Predictions of a model fitted to DFT for materials that may not exist.

crystal	symmetry	system	theory	remark	result
tetragonal Si3Ge (210) [diamond structure (310)] contacted by cubic YB12 (110), lattice match 2	-	-	ML-r2SCAN+rVV10 with HSE06 band edges	this method failed a lab check	electron injection barrier 0.42 eV
BaCuSb	#194	interchange of one Cu atom and one Sb atom, charge: 0	ML-r2SCAN+rVV10	-	total energy change on exchanging the positions of two nearby atoms 2.52 eV
(1 0 1)-oriented AsBaSnZn surface	#139	-	ML-r2SCAN	-	workfunction 3.49 eV
InSiP3	Pnma	Ag on P's site, in the growth that favours it most	ML-r2SCAN with HSE06 band edges	further charges may be stable	formation energy with the Fermi level at midgap 1.89 eV
Al2Pd4ScTi	#187	-	ML-r2SCAN	-	modulus of rigidity (G) 44.2 GPa
(1 0 -1)-oriented HfNbSe4 surface	#10	-	ML-r2SCAN	-	surface energy σ 0.18 J/m²
AgCu2HgNb2Ni4	#1	-	ML-r2SCAN	-	compression modulus 168 GPa
(1 0 1)-oriented strontium hafnium sulfide surface	#11	from the bulk band edges	ML-HSE06	-	IP 6.36 eV